# Learned estimates of DFT results (not first-principles results)

When Ba on K's site in K2UO4 (I4/mmm) (in the growth that favours it most) is calculated with ML-r2SCAN with HSE06 band edges (remark: further charges may be stable), the formation energy with Fermi level at valence band top (charge +1) is -2.66 eV. When nitrogen at the oxygen position in triclinic Bi₃SbO₇ (P1̄, triclinic) (in the growth that favours it most) is calculated with ML-r2SCAN with HSE06 band edges (remark: further charges may be stable), the formation energy with Fermi level at valence band top (charge +1) is 2.81 eV. We ran ML-r2SCAN+rVV10 with HSE06 band edges on fluorine at the sulfur position in tetragonal LaPS₄ (I4₁/acd, tetragonal) (in the growth that favours it most) (remark: further charges may be stable) and found that its formation energy with Fermi level at valence band top (charge +1) is -0.42 eV. When Bi on Te's site in CdTe (F-43m) (in the growth that favours it most) is calculated with ML-r2SCAN with HSE06 band edges (remark: further charges may be stable), the formation energy with Fermi level at valence band top (charge +1) is 0.98 eV.